# Estimates from a network trained on simulations for materials that may not exist

## tetragonal Zr₂Fe₂GaBi (I-42d, tetragonal), temperature: 300
ML-r2SCAN+rVV10 results
isotope-pure κ_ph at T = 300 K, averaged over directions (BTE, r2SCAN): 9.6 W m-1 K-1

## Mg2Bi2O5 (Pnma), at 300 K
ML-DFT (r2SCAN) results
lattice thermal conductivity κ_l in the absence of isotopic disorder: 3.4 W m-1 K-1

## hexagonal CrGa₃S₄F₄ (P6₃, hexagonal), at 300 K
ML-r2SCAN+rVV10 results
lattice thermal conductivity κ_l in the absence of isotopic disorder: 3.4 W m-1 K-1

## triclinic Mg₄Nb₅O₁₇ (P-1, triclinic)
ML-DFT (r2SCAN) results
isotope-pure κ_ph at T = 300 K, averaged over directions (BTE, r2SCAN): 3.3 W m-1 K-1

## monoclinic Sr₂ZnSiS₅ (P2₁/c, monoclinic)
ML-r2SCAN+rVV10 results
isotope-pure κ_ph at T = 300 K, averaged over directions (BTE, r2SCAN): 1.18 W m-1 K-1

## AlGeTe3 (P-31m)
ML-r2SCAN+rVV10 results
isotope-pure κ_ph at T = 300 K, averaged over directions (BTE, r2SCAN): 3.9 W m-1 K-1

## monoclinic MgPO₂N (Cc, monoclinic), temperature: 300
ML-DFT (r2SCAN) results
isotope-pure κ_ph at T = 300 K, averaged over directions (BTE, r2SCAN): 11.8 W m-1 K-1

## trigonal AcCa₂TaN₄ (P3₁21, trigonal), temperature: 300
ML-DFT (r2SCAN) results
isotope-pure κ_ph at T = 300 K, averaged over directions (BTE, r2SCAN): 2.18 W m-1 K-1